- Ta (110)–SnO₂ (100) (rutile structure) interface: ML-r2SCAN+rVV10 (remark: this method failed a lab check) Young–Dupré contact angle 63 deg
- fluorite CaF₂ (110) contacted by hexagonal AuSn (10-11): ML-r2SCAN+rVV10 with HSE06 band edges (remark: this method failed a lab check) Schottky barrier to the valence band 5.61 eV
- Ca₆Al₂V₃BiO₁₅ (Cm): ML-r2SCAN+U universal anisotropy factor A_U 0.210
- orthorhombic TiGe₂ (001)/monoclinic InGa₃N₄ (010) [wurtzite (11-20)] interface: ML-r2SCAN+rVV10 interfacial dipole energy -0.16 eV